Machine-learning estimates, not calculations

1. Pt(111) on ZrC(110) (rock salt structure): ML-r2SCAN+rVV10 (remark: this method has passed no lab check, and failed one on pairs that react) interface separation energy 4.92 J m⁻²